Calculated results with some random noise added

The Si_C-Ti_Si complex in 4H-SiC was studied in approximate HSE06, where its transition level above valence band (0/-1) equals 2.57 eV. A single H interstitial directly beside Si occupying one Hf site in HfO2 [Pca21] was studied in approximate HSE06, where its binding energy (positive if they attract) (Fermi level at the host's own trapped hole's level) equals 0.13 eV.